cubic Ba₆MgAl₆Cd₂ (Ia3̄)
functional: ML-r2SCAN
unscreened plasma frequency: 1.9 eV